| Formula | Symmetry | Functional | Static dielectric constant ε0 |
|---|---|---|---|
| AlFeO5P | P21/c | ML-r2SCAN+U and HSE06 | 5.6 |
| CeCuSe2 | P21/c | ML-r2SCAN and PBEsol+U | 23 |
| CaHf7O15 | P1 | ML-r2SCAN | 20 |
| Br4CdCsLi | P21/m | ML-r2SCAN and r2SCAN+rVV10 | 7 |
| Li8Nb7O24Ta | R3 | ML-r2SCAN | 34 |
| Cl18Cs2PbTa6 | R-3 | ML-r2SCAN | 8 |
| Al2Ba3P4 | Pnma | ML-r2SCAN and r2SCAN+rVV10 | 17 |
| AlNSZn | Pca21 | ML-r2SCAN | 9 |
| BeCd2Li3Sb3 | P21/c | ML-r2SCAN | 23 |
| InGaSb2 | P-4m2 | ML-r2SCAN | 18 |
| AgErSe3Zn | Cmcm | ML-r2SCAN and r2SCAN+rVV10 | 15 |
| Nd2O9Si3 | C2/c | ML-r2SCAN0 | 10 |
| Li3PrSe3 | R-3 | ML-r2SCAN | 11 |
| CrF4K | P21/c | ML-r2SCAN+U and HSE06 | 6.0 |
| O6Ta3Ti | R-3 | ML-r2SCAN+U | 20 |
| As2Li4Sr | R-3m | ML-r2SCAN | 15 |
| half-Heusler HfPtSn | - | ML-HSEsol | 18 |
| AgLaO4Ti | P4/nmm | ML-r2SCAN | 33 |
| CdIn2S2Se2 | Pmn21 | ML-r2SCAN and r2SCAN+rVV10 | 10 |
| GeLa2NiO6 | P21/c | ML-r2SCAN+U and HSE06 | 21 |
| KLiO6V2 | C2/c | ML-r2SCAN | 7 |
| Gd6OsO12 | R-3 | ML-r2SCAN and HSE06 | 21 |
| F6HfV | P-1 | ML-r2SCAN+U and HSE06 | 4.9 |
| Al10MgO16 | R3m | ML-r2SCAN0 | 8 |
| BrCl7Li8O8 | P1 | ML-r2SCAN and PBEsol+U | 9 |
| barium metaniobate (BaNb2O6) | Pbam | ML-r2SCAN | 71 |
| InGeSe3 | C2/m | ML-r2SCAN and r2SCAN+rVV10 | 14 |
| CaGaO3 | P-1 | ML-r2SCAN+U and HSE06 | 8 |
| OSb2Sr4 | I4/mmm | ML-r2SCANh | 22 |
| Ba4LiMnO12W2 | P3m1 | ML-r2SCAN, with HSE06's ε∞ | 30 |
| Co2F8SrZn | P2/m | ML-r2SCAN+U and HSE06 | 9 |
| BBaBrO2 | Cmcm | ML-r2SCAN | 8 |